Hf₃CdGeO₉ (I4₁md) | ML-r2SCAN+U and HSE06 | static dielectric constant 26.5
BaLa2Pt9 (C2/m) | ML-r2SCAN | bulk modulus 151 GPa
WNi₄/diamond(110) stack | ML-r2SCAN with HSE06 band edges (remark: this method failed a lab check) | electron barrier 4.40 eV
CaAl2 on InGaAs2(001) | ML-r2SCAN with HSE06 band edges (remark: this method failed a lab check) | electron barrier -0.40 eV